Estimates, from a fitted model

Table. ML-estimated dielectric constant.
TiNbAlO6 25.6
Mn2 Mo3 Se8 14.1
K0.75Na0.25MgP 11.7
P3 Sc2 Si7 17.6
Bi1 P1 Se2 Te1 41.8
CdZnO2 10.9
ErMn2S5 16.7
PbTi0.62Sn0.38O3 [P4mm] 673